Compound & Space group & System & Method & Remark & Result \\
\hline
MgF$_{2}$ (101)/orthorhombic perovskite BaTiO$_{3}$ (100) heterojunction & - & - & ML-r²SCAN+rVV10 with HSE06 band edges & - & E$_{v}$(film) - E$_{v}$(substrate) -2.82 eV \\
SrZr(PO4)2 & P-1 & Hf on Sr's site & ML-r²SCAN with HSE06 band edges & further charges may be stable & transition level ε(0/1-) measured from the VBM 5.57 eV \\
Zr$_{4}$Sc$_{5}$ZnCu & P2/m & - & ML-r²SCAN & - & estimated energy band gap 0.00 eV \\
Fm-3m Rh2P(111) on Cmce Ba2PdF6(100) & - & - & ML-r²SCAN+rVV10 with HSE06 band edges & this method failed a lab check & Φ$_{Bn}$ 1.19 eV \\
amorphous hafnium lanthanum aluminum oxynitride (La/(Hf+La+Al) = 0.3, Al/(Hf+La+Al) = 0.28, N/(N+O) = 0.18) & - & - & ML-r²SCAN+rVV10 & a learned potential made the glass & Young's modulus 117 GPa \\
Y2Pd2O7 & Fd-3m & at 300 K & ML-r²SCAN & - & isotope-pure lattice thermal conductivity (LTC) 15.5 W m-1 K-1 \\
(103)-oriented YHf$_{8}$Al$_{3}$ surface & P4/mmm & - & ML-r²SCAN & - & surface energy 1.82 J/m^2 \\
Ru(Li) alloy at 750 K & - & - & ML-r²SCAN & - & free energy change per solute atom on segregation from the bulk to grain boundaries -0.50 eV \\
Cr(110) on BaSO4(001) (baryte structure) & - & - & ML-r²SCAN+rVV10 with HSE06 band edges & - & Φ$_{Bn}$ 3.25 eV \\
(100)-oriented Zn$_{2}$AuIr$_{3}$S$_{8}$ surface & P$\bar{4}$3m & - & ML-r²SCAN & - & ionisation energy 5.08 eV \\
a-Ge$_{0.17}$Sb$_{0.2}$S$_{0.63}$ & - & - & ML-r²SCAN+D3 & a learned potential made the glass & formation energy -0.25 eV per atom \\
BaW2O4(PO4)2 & P21/c & - & ML-r²SCAN & - & CBM effective mass 7.0 m_0 \\
TiO$_{2}$ (101) (rutile structure)–Pb (001) interface & - & - & ML-r²SCAN+rVV10 & this method failed a lab check & ideal work of separation (W$_{sep}$) 0.45 J/m^2 \\
monolayer InSe on RuAl(110) & - & - & ML-r²SCAN+rVV10 & - & unrelaxed work of separation W$_{sep}$ 2.50 J/m^2 \\
N-ended Ta$_{2}$N ($\bar{1}$2$\bar{1}$1) (ε-Fe2N structure)–Rh (111) interface & - & - & ML-r²SCAN+rVV10 & this method failed a lab check & ideal work of separation (W$_{sep}$) 4.28 J/m^2 \\
CdCl2·H2O & C2/m & - & ML-r²SCAN & - & estimated energy band gap 3.94 eV \\
Ba$_{2}$La$_{2}$In$_{6}$Ga$_{8}$FeIr$_{2}$ & P3m1 & - & ML-r²SCAN & - & estimated energy band gap 0.00 eV \\
Cu$_{3}$RhIn$_{2}$Al$_{3}$ & P1 & - & ML-r²SCAN & - & E$_{f}$ -0.30 eV per atom \\
Cs (110)/CaPdF$_{6}$ (01$\bar{1}$2) interface & - & - & ML-r²SCAN+rVV10 with HSE06 band edges & this method failed a lab check & Φ$_{Bn}$ 0.82 eV \\
Cu2HgSiSe3S & Cm & N on Se's site, in the growth that favours it most & ML-r²SCAN with HSE06 band edges & further charges may be stable & defect formation energy E^f for a mid-gap Fermi level 2.97 eV \\
Rb$_{2}$OsO$_{5}$ & Pnma & - & ML-r²SCAN & - & shear modulus G 13.2 GPa \\
La$_{2}$Cu$_{3}$Ge$_{6}$ & Cmcm & - & ML-r²SCAN & - & plasma energy ħω_p 3.11 eV \\
LaRuBC & P4/nmm & - & ML-r²SCAN & - & estimated energy band gap 0.00 eV \\
film of Ni$_{3}$Se$_{2}$ (10$\bar{1}$1) on Ba$_{2}$ZrS$_{4}$ (001) & - & - & ML-r²SCAN+rVV10 & this method failed a lab check & separation work 0.70 J/m^2 \\